* Co in hcp Co at 700 K: ML-r²SCAN free energy of segregation to grain boundaries -0.10 eV
* BaZn(CO3)2 (space group No. 146), N_{O}, in the growth limit that most favours this defect: ML-r2SCAN with HSE06 band edges (remark: further charges may be stable) formation energy with Fermi level in mid gap 2.41 eV